ML estimates (not first-principles results)

ML-r2SCAN meta-GGA run on La₇NiAs₆Ir₃Ru₃ [P2₁/c] finished: interband ε2 (1.25 eV) = 23
ML-r2SCAN meta-GGA run on Rb12Li4Mo3WS20 [P21] finished: hydrostatic bulk modulus = 18 GPa
ML-r2SCAN shifted to the HSE06 gap run on V₂Cd₄O₉ [P-3c1] finished: birefringence at long wavelengths = 0.13
ML-r2SCAN with HSE06 band edges run on YNaSe₂ [P-3m1], titanium substituting for yttrium (Ti_{Y}), in the growth that favours it most (remark: further charges may be stable) finished: formation energy with Fermi level at valence band top (charge -1) = 2.6 eV
ML-r2SCAN+U shifted to the HSE06 gap run on Ni7(PSe4)6 [P-1] finished: direct absorption at 589 nm = 17 per μm
ML-r2SCAN+rVV10 run on amorphous In43Zn44Ti13 oxide (remark: a learned potential made the glass) finished: mean coordination of the cations = 5.0
ML-r2SCAN meta-GGA run on Mg₄GeMoN₆ [R3] finished: refractive index = 2.5
ML-r2SCAN+rVV10 run on C₁₂H₈N₂O₂S [C2/c] finished: distance to the next conduction band = 0.0 eV
ML-r2SCAN meta-GGA run on Co₂Y₆As₃O₉F₁₁ [P2₁2₁2₁] finished: electron polaron mass = 9 m_e
ML-r2SCAN meta-GGA run on Cu₆AuAg [P-6m2] finished: hydrostatic bulk modulus = 151 GPa
ML-r2SCAN meta-GGA run on FrDyC₂S₆ [C2/c] finished: electron polaron mass = 3.0 m_e
ML-r2SCAN+U shifted to the HSE06 gap run on Mo₂FeKS₈ [P-3m1] finished: onset of direct absorption at 10 per μm = 1.7 eV
ML-r2SCAN+rVV10 run on K₂HfO₆H₆(10-14) [R-3], from the bulk band edges finished: electron affinity = 0.1 eV
ML-r2SCAN+rVV10 with HSE06 band edges run on Fm-3m LaTe(100) on C2/c MgGeO3(110) (remark: this method failed a lab check) finished: hole barrier = 4.5 eV
ML-r2SCAN+rVV10 with HSE06 band edges run on Fm-3m NaBr(100) on Fm-3m LiH(100) finished: conduction offset (film less substrate) = -0.2 eV
ML-r2SCAN+rVV10 run on amorphous Ga₁₇.₈In₁₃.₉Zr₆.₉O₆₁.₄ (remark: a learned potential made the glass) finished: mean bond length = 2.04 Å